{"formula": "Bi3GdI4O4", "sg": "Pmm2", "xc": "ML-HSE06 hybrid DFT", "estimated min. direct gap [eV]": 2.72}
{"formula": "Ba4Ti6As4Se19S3", "sg": "P-1", "xc": "ML-HSE06 hybrid DFT", "estimated min. direct gap [eV]": 1.54}
{"formula": "Ca8Zr8C11N11", "sg": "P1", "xc": "ML-r²SCAN+U", "estimated min. direct gap [eV]": 0.66}
{"formula": "CsGaAl2As2Te2", "sg": "I-4m2", "xc": "ML-HSE06+D3", "estimated min. direct gap [eV]": 1.66}
{"formula": "NaFeF4 (sodium tetrafluoroferrate)", "sg": "Pmma", "xc": "ML-HSE06 hybrid DFT", "estimated min. direct gap [eV]": 4.80}
{"formula": "Cr4IO16Rb2Te", "sg": "P-1", "xc": "ML-HSE06 hybrid DFT", "estimated min. direct gap [eV]": 2.30}
{"formula": "Na5O6Tc", "sg": "C2/m", "xc": "ML-r2SCAN meta-GGA", "estimated min. direct gap [eV]": 1.88}
{"formula": "Cl15InLaRb5Zn3", "sg": "P-1", "xc": "ML-r²SCAN+rVV10", "estimated min. direct gap [eV]": 3.52}
{"formula": "HgSeSi", "sg": "R3m", "xc": "ML-HSE06 hybrid DFT", "estimated min. direct gap [eV]": 1.76}
{"formula": "Au3F6Mn", "sg": "P21/c", "xc": "ML-r²SCAN+U", "estimated min. direct gap [eV]": 0.54}
{"formula": "AgCoKS2", "sg": "I-4m2", "xc": "ML-r2SCAN meta-GGA", "estimated min. direct gap [eV]": 1.23}
{"formula": "As2B3Sb", "sg": "Cmc21", "xc": "ML-HSE06 hybrid DFT", "estimated min. direct gap [eV]": 1.99}
{"formula": "B22P4S3", "sg": "R-3m", "xc": "ML-HSE06 hybrid DFT", "estimated min. direct gap [eV]": 3.17}
{"formula": "AuS3SrY", "sg": "I41/a", "xc": "ML-r2SCAN meta-GGA", "estimated min. direct gap [eV]": 1.63}
{"formula": "GaGe2N4Na", "sg": "Pc", "xc": "ML-HSE06 hybrid DFT", "estimated min. direct gap [eV]": 3.59}
{"formula": "AsH20C12N3Cl4", "sg": "P21", "xc": "ML-r²SCAN+rVV10", "estimated min. direct gap [eV]": 2.93}
{"formula": "AgScTe2", "sg": "R-3m", "xc": "ML-r²SCAN+rVV10", "estimated min. direct gap [eV]": 1.21}
{"formula": "RbTaO3", "sg": "P2/c", "xc": "ML-HSE06 hybrid DFT", "estimated min. direct gap [eV]": 5.51}
{"formula": "CoLaO6Se", "sg": "P312", "xc": "ML-HSE06 hybrid DFT", "estimated min. direct gap [eV]": 4.38}
{"formula": "NaAgHfO3", "sg": "P-1", "xc": "ML-r2SCAN meta-GGA", "estimated min. direct gap [eV]": 2.62}
{"formula": "Li2P2Se6", "sg": "C2/m", "xc": "ML-r2SCAN meta-GGA", "estimated min. direct gap [eV]": 1.44}
{"formula": "Ag3In3O8Tc", "sg": "R-3m", "xc": "ML-HSE06 hybrid DFT", "estimated min. direct gap [eV]": 1.87}
{"formula": "SiC4As4H10", "sg": "P21", "xc": "ML-r2SCAN meta-GGA", "estimated min. direct gap [eV]": 2.97}
{"formula": "C11H14Ag2I3BrS2", "sg": "P-1", "xc": "ML-r²SCAN+rVV10", "estimated min. direct gap [eV]": 2.47}
{"formula": "Hf3Ir2Pt2S14", "sg": "P63/mmc", "xc": "ML-HSE06 hybrid DFT", "estimated min. direct gap [eV]": 1.33}
{"formula": "H13C20S5N3O4", "sg": "Pc", "xc": "ML-HSE06 hybrid DFT", "estimated min. direct gap [eV]": 2.15}
{"formula": "K3O19RbSe4V2", "sg": "Pmn21", "xc": "ML-r2SCAN meta-GGA", "estimated min. direct gap [eV]": 2.53}
{"formula": "ordered PdSe0.5S1.5", "sg": "P21", "xc": "ML-r2SCAN meta-GGA", "estimated min. direct gap [eV]": 0.87}
{"formula": "Y2Te3", "sg": "C2/c", "xc": "ML-HSE06 hybrid DFT", "estimated min. direct gap [eV]": 1.57}
{"formula": "Ac3Sc4Ta3Se2O22", "sg": "Cmc21", "xc": "ML-r2SCAN meta-GGA", "estimated min. direct gap [eV]": 3.59}
{"formula": "C3H7MnFeTe7", "sg": "P212121", "xc": "ML-r²SCAN+U+rVV10", "estimated min. direct gap [eV]": 0.74}
{"formula": "Ba5O9Sr2", "sg": "P-1", "xc": "ML-r²SCANh", "estimated min. direct gap [eV]": 3.67}